Surrogate-model predictions for possibly hypothetical materials (not simulated directly).

ML-DFT-r2SCAN run on HfAl₄C₄ (R3̄m, rhombohedral) finished: estimated E_gap = 0.00 eV